Estimates, from a fitted model

# ML-estimated atomic volume [Å³/atom]; ML-estimated rigidity [GPa]; ML-estimated coefficient of linear thermal expansion [ppm/K]; ML-estimated bulk modulus K [GPa]
Ga2Ge2Br6NCl5 is 30, 6.6, 24.4, 12.2
KCIO3F3 is 15.8, 8.6, 35.8, 15.7
SmS2 is 21, 43.8, 13.7, 85
Ni2Ti7O15 is 11.2, 75, 8.5, 178
Gd2Pb5Pt3 is 24, 29.4, 12.9, 93
K2LuI2Br3Cl4 is 34, 5.3, 34.9, 11.5
NaAsPb3O6 (#167) is 16.9, 20.2, 19.3, 38.9
LaSmFe2S6 is 20, 35.3, 14.0, 76